Approximate values: calculated results with some random noise added.

Entry for a fluorine–scandium defect pair (F_C–Sc_Si) in 4H-SiC (#186): approximate r²SCAN complex binding energy for F_C^{×} + Sc_Si′ -> (F_C–Sc_Si)′ (positive if bound) = 1.6 eV.
Applied to silicon occupying the germanium site at the interface of GaAs grown on (001)-oriented germanium (0.78×10¹⁴ cm⁻²), approximate r²SCAN gives the interfacial segregation energy (Ge bulk reference) as -0.17 eV.
Question: For interfacial As-site S in the Al0.25Ga0.75As/GaAs(001) heterostructure (1.56×10¹⁴ cm⁻²), what is the segregation energy from bulk Al0.25Ga0.75As in approximate r²SCAN? Answer: -0.03 eV.
Note on a magnesium–manganese defect pair (Mg_Ga–Mn_Ga) in α-GaN: complex binding energy for Mg_Ga′ + Mn_Ga′ -> (Mg_Ga–Mn_Ga)′′ (positive if bound) with approximate HSE06 is -0.68 eV.
Property: conduction band offset of AlN with respect to GaN; system: the AlN/GaN(0001) heterojunction; approximate r²SCAN value: 1.46 eV.
[approximate HSE06] The complex binding energy for neutral defects (positive if bound) for a titanium–zirconium defect pair (Ti_Ga–Zr_Ga) in beta-Ga2O3 (#12) is about 0.31 eV.
Our approximate HSE06 estimate of the complex binding energy for Al_Si′ + P_Si′ -> (Al_Si–P_Si)′′ (positive if bound) for an aluminum–phosphorus defect pair (Al_Si–P_Si) in sinoite (Si2N2O) is -0.55 eV.
Evaluating the complex binding energy for neutral defects (positive if bound) for a silicon–silicon defect pair (Si_Ga–Si_Ga) in InGaZnO4 (#10, alloy in an ordered configuration) with approximate HSE06 gives 0.13 eV.
We report the approximate r²SCAN metastable acceptor level (0/−) above Ev for a fluorine–lanthanum defect pair (F_O–La_Al) in alpha-Al2O3 as about 6.21 eV.
For interstitial Cu at the Al0.25Ga0.75N/GaN(0001) interface (0.95×10¹⁴ cm⁻²), approximate r²SCAN gives the segregation energy from bulk Al0.25Ga0.75N as -0.1 eV.
Checked the approximate r2SCAN (VASP, relaxed, force limit: 0.01) n-SBH change for B for Si in the film (site 11, with 5 Ti and 3 Si as neighbours) at a contact of amorphous Ti0.33Si0.67 on Si, sample 4 and got about -0.1 eV.
Result for a silicon–vacancy defect pair (Si_Sc–V_Sc) in cubic Sc2O3 (remark: the host may rearrange around Si_Sc–v_Sc(+3); the host may rearrange around Si_Sc–v_Sc(+2)), approximate PBE0 level, triple donor level (3+/2+) above Ev: about 0.6 eV.
Turning to V_Ca-mediated Al_Ca diffusion in fluorite-type CaF2 (q=-1), the approximate HSE06 highest transition state energy for dopant hopping amounts to about 1.5 eV.
Evaluating the hole Schottky barrier for ScRu on top of α-Ga2O3(0001) (remark: this method failed its lab check) with approximate r2SCAN with HSE06 band edges gives about 4.98 eV.
Approximate r²SCAN puts the segregation energy from bulk InP for Sn in place of Al or In at the interface of In0.5Al0.5As on InP(001) (0.72×10¹⁴ per cm²) at about -0.1 eV.
Method: approximate r²SCAN; property: highest transition state energy for dopant hopping; structure: Ti migration by the vacancy mechanism in ZnS (F-43m, zinc-blende, on Zn's site, paired with a vacancy of Zn, charge 0); value: about 1.42 eV.
When P in place of Ge or Si at the interface of Ge on Si(110) (1.59×10¹⁴ per cm²) is treated with approximate HSE06, the interfacial segregation energy (Ge bulk reference) is 0.02 eV.
For a fluorine–niobium defect pair (F_O–Nb_Zr) in monoclinic ZrO2, the approximate HSE06 complex binding energy for neutral defects (positive if bound) is 1.3 eV.
